Predictions of a model fitted to DFT for materials that may not exist (not calculations)

Formula	Space group	Functional	Product of resistivity and electron mean free path along the most favourable axis [×10⁻¹⁶ Ω m²]
Ti2InN	R3m	ML-DFT-r2SCAN	13.7